These calculated values have been blurred a little, so none is exact.

Within the approximate HSE06 with spin–orbit coupling approximation, the segregation energy from the bulk for Ga_Si at the a-Ti0.50(Si,Ge)0.50/Si0.5Ge0.5 interface (wide sample 7, layer 3, site 1, nearest neighbors: 3 Ge, 1 Si) takes the value -0.39 eV.
Density functional theory with approximate PBE0 puts the transition level above valence band (+3/+2) for Si(La)–Zr(La) in hexagonal La2O3 (remark: the host may rearrange around Si_La–Zr_La(+3)) at about 0.69 eV.
For C(N)–Cd(Ga) in GaN, the lowest energy found relative to the nearest pair (charge -2, 3.73 Å apart) expected from approximate r2SCAN meta-GGA is -0.4 eV.
Entry for C on Ga's site next to a vacancy of N in wurtzite GaN (P63mc) (remark: C_Ga–v_N can rearrange into a lower defect; at or just beyond a band edge in HSE06): approximate HSE06 hybrid DFT transition level above valence band (0/-1) = 3.40 eV.
